Surrogate-model predictions

When Lu substituting for Hf and Lu at a site normally held by Hf on neighbouring sites in polar orthorhombic HfO2 is calculated with ML-estimated HSE06, the binding energy with the Fermi level at the conduction band's bottom is -0.15 eV.

We ran estimated HSE06 on Ca substituting for Al next to Na at an Al site in α-Al2O3 and found that its reaction energy gain for Ca_Al(-1) + Na_Al(0) → Ca_Al–Na_Al(-1) is 0.92 eV.